Calculated results with some random noise added

compound  system  functional  ε(0/-1) − E_V [eV]
monoclinic HfO2  complex of La replacing a Hf atom and Sn at a Hf site  approximate HSE06  1.34